# Machine-learning estimates for real and hypothetical materials (not first-principles results)

Formula; Space group; Method; Strongest infrared line's intensity [km/mol]
NiTi4(PO4)6; R-3; ML-r2SCAN+U and HSE06; 11768